Crystal; Space group; Case; Theory; Result
ZnGa2O4(100); P2_1; -; an ML model of the study of adsorption in HSE06+D4 (starting from r2SCAN+rVV10's structures); ΔE_ads of O (HSE06-D4) 3.37 eV
Ca12Sc5Ge3Se16; I4/mmm; (100) surface; ML-DFT-r2SCAN; H adsorption energy (r2SCAN) -0.38 eV
Y3MnIn3Ge2(21-30); P-62m; -; an ML model of the study of adsorption in HSE06+D4 (starting from r2SCAN+rVV10's structures); energy of adsorption of CO from the D4-corrected HSE06 hybrid functional -1.54 eV
LaMn2Sb2; P4/nmm; (001) surface; ML-DFT-r2SCAN; O adsorption energy (r2SCAN) -1.47 eV
La2VTe4(001); C2/m; -; an ML model of the study of adsorption in HSE06+D4 (starting from r2SCAN's structures); ΔE_ads of H (HSE06-D4) 0.37 eV
GaAl(110); P4/mmm; -; ML-RPBE; Cl adsorption energy (RPBE) -0.87 eV
BaYN4(10-1); C2; -; ML-DFT-r2SCAN; O adsorption energy (r2SCAN) -0.53 eV
NbCo4Ru(100); F-43m; -; ML-RPBE; N adsorption energy (RPBE) -0.93 eV
NiN5(103); P4/mmm; -; ML-RPBE; H adsorption energy (RPBE) -0.11 eV
MgSc3Bi2Pd12(011); Imm2; -; ML-RPBE; N adsorption energy (RPBE) 0.61 eV
Ti24S25(001); C2; -; ML-RPBE; E_ads of OOH (RPBE) 2.26 eV
Bi2CuAl(110); Fm-3m; -; an ML model of the study of adsorption in HSE06 (starting from r2SCAN's structures); E_ads of COOH (HSE06) -0.65 eV